Output of a DFT surrogate for possibly hypothetical materials (not calculations):

amorphous Sn82Si10Be8 oxide by ML-r2SCAN+rVV10 (remark: a learned potential made the glass) => ΔE_form -1.89 eV/atom
Hf6TiSi2 [P-62m] by ML-r2SCAN meta-GGA => estimated electronic band gap 0.00 eV
LuTi8O6 [P2/m] by ML-r2SCAN meta-GGA => modulus of elasticity in shear 112 GPa
bismuth oxide (010) deposited on calcium carbonate (10-14) by ML-r2SCAN+rVV10 with HSE06 band edges => valence band offset (Bi2O3 relative to CaCO3) 1.22 eV
MoRuSrO6 [P-31c] by ML-r2SCAN meta-GGA => electron band mass 7.1 m_0
(Si0.63Ti0.31Zr0.06)O2 glass by ML-r2SCAN+rVV10 (remark: a learned potential made the glass) => ΔE_form -3.08 eV/atom
amorphous Si10Ag7Se83 by ML-r2SCAN with HSE06's shift (remark: a learned potential made the glass; this method failed a lab check) => estimated E_Tauc 1.18 eV
gallium orthotantalate [C2/c], Ta_i by ML-DD-RSH-CAM (remark: further charges may be stable) => charge-state transition level (0/1+) referenced to the VBM 5.40 eV